Surrogate-model predictions

Within ML-r²SCAN+rVV10, a film of cubic RuSe$_2$ (100) on cubic GaSb (110) is found to have a work of separation of 1 J/m². Fm-3m ThP(100) on Pnma PrScO3(101) was studied in ML-r²SCAN+rVV10 (remark: this method failed a lab check: work of separation), where its work of separation equals 1.7 J/m². Al3Sc(111) on Ta-ended Ta2N(0001) (ε-Fe2N structure) was studied in ML-r²SCAN+rVV10 (remark: this method has passed no lab check, and failed one on pairs that react), where its work of separation equals 4.5 J/m². Within ML-r²SCAN+rVV10, a film of hexagonal Pr (0001) on monoclinic TaSb$_2$ (10-1) is found to have a work of separation of 2.1 J/m². a film of trigonal SiTe$_2$ (0001) on orthorhombic Ca$_3$SiO (100) was studied in ML-r²SCAN+rVV10 (remark: this method failed a lab check: work of separation), where its work of separation equals 1.3 J/m². Within ML-r²SCAN+rVV10, a film of tetragonal MoO$_2$ (100) on tetragonal Ca$_2$ZnN$_2$ (001) (remark: this method failed a lab check: work of separation) is found to have a work of separation of 1.1 J/m². Within ML-r²SCAN+rVV10, a film of tetragonal MoO$_2$ (001) on orthorhombic InI (010) (remark: this method failed a lab check: work of separation) is found to have a work of separation of 1 J/m². Within ML-r²SCAN+rVV10, the V (110)–Ta$_2$Si (112) interface (remark: this method has passed no lab check, and failed one on pairs that react) is found to have a work of separation of 4.7 J/m². Within ML-r²SCAN+rVV10, a film of orthorhombic Ir$_3$Si$_4$ (100) on hexagonal WC (10-10) is found to have a work of separation of 3.4 J/m². a film of monoclinic GdTaO$_4$ (010) on tetragonal CaGeN$_2$ (110) was studied in ML-r²SCAN+rVV10, where its work of separation equals 1.6 J/m². Within ML-r²SCAN+rVV10, a film of orthorhombic CaBr$_2$ (010) on orthorhombic GeSe (100) is found to have a work of separation of 0.2 J/m². Within ML-r²SCAN+rVV10, a film of cubic YPt$_3$ (110) on orthorhombic BaCu$_4$S$_3$ (011) (remark: this method failed a lab check: work of separation) is found to have a work of separation of 2.3 J/m². Within ML-r²SCAN+rVV10, a film of cubic LiZnP (110) on tetragonal CuGaSe$_2$ (103) is found to have a work of separation of 0.7 J/m². Within ML-r²SCAN+rVV10, a film of rhombohedral Ni$_3$Se$_2$ (01-12) on tetragonal CuAu (001) is found to have a work of separation of 1.9 J/m². Within ML-r²SCAN+rVV10, Pnnm Pd2B(101) on I4/mmm In(101) is found to have a work of separation of 2.2 J/m². a film of cubic Rb$_2$O (110) on tetragonal Sr$_4$As$_2$O (001) was studied in ML-r²SCAN+rVV10, where its work of separation equals 0.7 J/m².